ML estimates (not simulated directly)

[ML-r2SCAN meta-GGA] Hg2WO4 (P2_1/c): r2SCAN gap without SOC = 2.26 eV
[ML-r2SCAN meta-GGA] Sr2CeMgS5 (Cmc2_1): r2SCAN gap without SOC = 1.11 eV
[ML-r2SCAN meta-GGA] LiSrIrH6 (F-43m): r2SCAN gap without SOC = 3.75 eV
[ML-r2SCAN meta-GGA] Ba2ZrCu2F12 (R-3m): r2SCAN gap without SOC = 1.72 eV
[ML-r2SCAN meta-GGA] Y2MgSe4 (C2/m): r2SCAN gap without SOC = 1.89 eV
[ML-r2SCAN meta-GGA] (N2H6)(H2VO4)2 (P2_1/c): r2SCAN gap without SOC = 2.24 eV
[ML-r2SCAN meta-GGA] Ba2ZnFe4Si2O13 (C2/c): r2SCAN gap without SOC = 2.64 eV
[ML-r2SCAN meta-GGA] CsSbO(OH)4 (P-1): r2SCAN gap without SOC = 4.27 eV
[ML-r2SCAN meta-GGA] SbPSe (P1): r2SCAN gap without SOC = 0.82 eV
[ML-r2SCAN meta-GGA] CaGd2HfO6 (R3): r2SCAN gap without SOC = 4.86 eV
[ML-r2SCAN meta-GGA] NaAl11O17 (Ama2): r2SCAN gap without SOC = 5.04 eV
[ML-r2SCAN meta-GGA] Sn19H30I2N5Tc (P1): r2SCAN gap without SOC = 1.11 eV
[ML-r2SCAN meta-GGA] BiNbO4 (Cc): r2SCAN gap without SOC = 3.23 eV
[ML-r2SCAN meta-GGA] K5InSe4 (P2_1/m): r2SCAN gap without SOC = 2.27 eV
[ML-r2SCAN meta-GGA] CsRbNa2Ge2S4 (C2/m): r2SCAN gap without SOC = 1.96 eV
[ML-r2SCAN meta-GGA] Sr2YAsO6 (R-3): r2SCAN gap without SOC = 4.76 eV
[ML-r2SCAN meta-GGA] K2LaSmO4 (P2/m) (remark: 4f levels left out): r2SCAN gap without SOC = 4.08 eV
[ML-r2SCAN meta-GGA] Si16H16SrO10S (C2): r2SCAN gap without SOC = 3.20 eV
[ML-r2SCAN meta-GGA] Tl2PuCl6 (Fm-3m): r2SCAN gap without SOC = 1.25 eV
[ML-r2SCAN meta-GGA] K2CaPaSe4 (I-4c2): r2SCAN gap without SOC = 0.87 eV
[ML-r2SCAN meta-GGA] CsBa3BiO6 (R-3c): r2SCAN gap without SOC = 2.31 eV
[ML-r2SCAN meta-GGA] Ge24H34Cl4N2O4Ti (P-1): r2SCAN gap without SOC = 1.68 eV
[ML-r2SCAN meta-GGA] YMgInS4 (Imma): r2SCAN gap without SOC = 1.25 eV
[ML-r2SCAN meta-GGA] CaPuV2O8 (I-4m2): r2SCAN gap without SOC = 1.28 eV